Estimates, from a fitted model

ErFe2Sn2's ML-estimated electrical resistivity ρ is 570 μΩ cm. CoNi3C [Pm-3m] sample notes — ML-estimated resistivity should be 42.5 μΩ cm.